{"compound": "MgSc2S4", "space_group": "Fd-3m, #227", "system": "Cl_i", "method": "an ML model of the study of a defect (r²SCAN+rVV10, against HSE06's band edges)", "remark": "further charges may be stable", "defect formation enthalpy at mid-gap EF under the growth conditions most favourable to the defect [eV]": 2.39}